formula  space group  system  theory  result
triclinic Al1 At3 Li3 Si1 Te3  No. 1  absolute temperature 300 K  ML-r²SCAN+rVV10  κL (isotopically pure) 1.15 W/m-K
triclinic B2 F3 O3 Sb1  No. 2  absolute temperature 300 K  ML-r²SCAN  κL (isotopically pure) 1.69 W/m-K
MgZn2O3  Cmc21  -  ML-r²SCAN  r2SCAN-BTE orientationally averaged lattice thermal conductivity at 300 K in the isotopically pure limit 27.6 W/m-K
triclinic Al1 Na1 O8 Ti3  No. 2  absolute temperature 300 K  ML-r²SCAN  κL (isotopically pure) 3.7 W/m-K
monoclinic Bi2 Fr1 Ra1 Rb1 Sr1  No. 14  absolute temperature 300 K  ML-r²SCAN  κL (isotopically pure) 0.35 W/m-K
Na4SrSi2Te6  C2  -  ML-r²SCAN+rVV10  r2SCAN-BTE orientationally averaged lattice thermal conductivity at 300 K in the isotopically pure limit 0.63 W/m-K
CaAgScS3  Cmcm  -  ML-r²SCAN  r2SCAN-BTE orientationally averaged lattice thermal conductivity at 300 K in the isotopically pure limit 1.29 W/m-K
cubic Cu1 Ni1 O6 Pt2  No. 201  absolute temperature 300 K  ML-r²SCAN+U  κL (isotopically pure) 24.2 W/m-K
ZnH5C13N9  Cm  -  ML-r²SCAN+rVV10  r2SCAN-BTE orientationally averaged lattice thermal conductivity at 300 K in the isotopically pure limit 1.25 W/m-K
SrAl2(P2O7)2  P-1  at 300 K  ML-r²SCAN  κL (isotopically pure) 4.2 W/m-K
monoclinic Pd1 S4 Zn2  No. 13  -  ML-r²SCAN  r2SCAN-BTE orientationally averaged lattice thermal conductivity at 300 K in the isotopically pure limit 8.5 W/m-K
monoclinic Cl4 K1 O1 Os1  No. 12  absolute temperature 300 K  ML-r²SCAN  κL (isotopically pure) 1.58 W/m-K
CaSb4Se7  P-3m1  at 300 K  ML-r²SCAN+rVV10  κL (isotopically pure) 1.50 W/m-K
monoclinic Ga2 Gd2 O7 Pb1  No. 12  temperature: 300  ML-r²SCAN  r2SCAN-BTE orientationally averaged lattice thermal conductivity at 300 K in the isotopically pure limit 1.82 W/m-K
orthorhombic Na1 Nb3 O8  No. 63  absolute temperature 300 K  ML-r²SCAN  κL (isotopically pure) 3.3 W/m-K
tetragonal Ca3 O20 Zn17  No. 81  -  ML-r²SCAN  r2SCAN-BTE orientationally averaged lattice thermal conductivity at 300 K in the isotopically pure limit 10.1 W/m-K
trigonal F6 Mn1 Sr1 Zn1  No. 149  absolute temperature 300 K  ML-r²SCAN+U  κL (isotopically pure) 2.83 W/m-K
Cs2LiInAs2  Ibam  temperature: 300  ML-r²SCAN  r2SCAN-BTE orientationally averaged lattice thermal conductivity at 300 K in the isotopically pure limit 1.35 W/m-K
Ba4SiAs4  P-43n  -  ML-r²SCAN+rVV10  r2SCAN-BTE orientationally averaged lattice thermal conductivity at 300 K in the isotopically pure limit 1.51 W/m-K
monoclinic Al1 Ga2 O6 Sc1  No. 15  absolute temperature 300 K  ML-r²SCAN  κL (isotopically pure) 14.1 W/m-K
Mg3LaN3  P4/mmm  at 300 K  ML-r²SCAN  κL (isotopically pure) 6.5 W/m-K
BaCaV2O7  Pnma  at 300 K  ML-r²SCAN  κL (isotopically pure) 0.98 W/m-K
rhombohedral I1 La1 O3  No. 160  temperature: 300  ML-r²SCAN  r2SCAN-BTE orientationally averaged lattice thermal conductivity at 300 K in the isotopically pure limit 2.12 W/m-K
Ca4HfTiO8  P4122  -  ML-r²SCAN  r2SCAN-BTE orientationally averaged lattice thermal conductivity at 300 K in the isotopically pure limit 5.8 W/m-K